Output of a DFT surrogate for materials that may not exist (not first-principles results)

ML-DFT (r2SCAN) run on amorphous Mg39Si33Al28 oxide (remark: a learned potential made the glass) finished: estimated energy gap including band tails = 4.15 eV
ML-r2SCAN+D3 run on non-crystalline As0.13Se0.87 (remark: a learned potential made the glass) finished: estimated Eg excluding tail states = 1.61 eV